Estimates for ideal, clean interfaces

formula & method & remark & result \\
\hline
LaRh (001) on Sr (10$\bar{1}$1) & ML-predicted r2SCAN+rVV10 & - & work of separation (WoS) 1.3 J/m² \\
Pt (110) on AlAsO$_4$ (10$\bar{1}$2) & ML-predicted r2SCAN+rVV10 & this method failed a lab check: work of separation & work of separation (WoS) 2 J/m² \\
K$_2$O (110) on Mg$_2$Si (110) & ML-predicted r2SCAN+rVV10 & - & work of separation (WoS) 1.5 J/m² \\
MoSi$_2$ (001) on Fe$_3$Al$_2$Si$_4$ (021) & ML-predicted r2SCAN+rVV10 & - & work of separation (WoS) 3.1 J/m² \\
LaOCl (001) on BaWO$_4$ (001) & ML-predicted r2SCAN+rVV10 & - & work of separation (WoS) 0.7 J/m² \\
R-3 Pd20Te7(01-12) on Pm-3m BaMoO3(100) & ML-predicted r2SCAN+rVV10 & - & work of separation (WoS) 1.5 J/m² \\
Co$_2$B (110) on NbGa$_3$ (101) & ML-predicted r2SCAN+rVV10 & - & work of separation (WoS) 4.2 J/m² \\
Cmcm Pd3Te2(110) on Pnma IrSi(101) & ML-predicted r2SCAN+rVV10 & - & work of separation (WoS) 2.6 J/m² \\
P63/mmc Nb2AlC(10-10) on R-3m PtCoO2(11-20) & ML-predicted r2SCAN+rVV10 & - & work of separation (WoS) 2.4 J/m² \\
Fe$_4$N (100) on KMgH$_3$ (100) & ML-predicted r2SCAN+rVV10 & this method failed a lab check: work of separation & work of separation (WoS) 0.5 J/m² \\
HoMg (110) on Y$_2$C (0001) & ML-predicted r2SCAN+rVV10 & - & work of separation (WoS) 1.8 J/m² \\
Pd$_3$Te$_2$ (010) on Au (111) & ML-predicted r2SCAN+rVV10 & - & work of separation (WoS) 1.8 J/m² \\
NbIr (101) on PtF$_4$ (100) & ML-predicted r2SCAN+rVV10 & this method failed a lab check: work of separation & work of separation (WoS) 4.2 J/m² \\
PrB$_6$ (111) on Pd$_4$Se (100) & ML-predicted r2SCAN+rVV10 & - & work of separation (WoS) 3.1 J/m² \\
Ni(111) on CaMoO4(001) (scheelite structure) & ML-predicted r2SCAN+rVV10 & this method failed a lab check: a work of adhesion's change between two substrates & interfacial cleavage energy 1 J/m² \\
film of CuZn (110) on TiAl-terminated antiperovskite-type Ti$_3$AlN (001) & ML-predicted r2SCAN+rVV10 & this method has passed no lab check, and failed one on pairs that react & interfacial cleavage energy 2.8 J/m² \\
Cu$_3$Au (111) on HgIn (11$\bar{2}$0) & ML-predicted r2SCAN+rVV10 & - & work of separation (WoS) 1.8 J/m² \\
film of CoAl (110) on delafossite-type PtCoO$_2$ (11$\bar{2}$0) & ML-predicted r2SCAN+rVV10 & this method has passed no lab check, and failed one on pairs that react & interfacial cleavage energy 3.1 J/m² \\
Pm-3m ZrRh3(100) on Fd-3m ZnFe2O4(100) & ML-predicted r2SCAN+rVV10 & this method failed a lab check: work of separation & work of separation (WoS) 3 J/m² \\
ThTe (110) on Si$_2$N$_2$O (110) & ML-predicted r2SCAN+rVV10 & this method failed a lab check: work of separation & work of separation (WoS) 2.1 J/m² \\
LaGaO$_3$ (100) on SrSnO$_3$ (101) & ML-predicted r2SCAN+rVV10 & - & work of separation (WoS) 1.8 J/m² \\
Fm-3m YH2(110) on F-43m CdSe(100) & ML-predicted r2SCAN+rVV10 & this method failed a lab check: work of separation & work of separation (WoS) 1.4 J/m² \\
CaSc$_2$O$_4$ (001) on NaTlO$_2$ (10$\bar{1}$4) & ML-predicted r2SCAN+rVV10 & - & work of separation (WoS) 0.9 J/m² \\
film of Sb (0001) on rock salt-type NaCl (110) & ML-predicted r2SCAN+rVV10 & this method failed a lab check: a work of adhesion's change between two substrates & interfacial cleavage energy 0.3 J/m² \\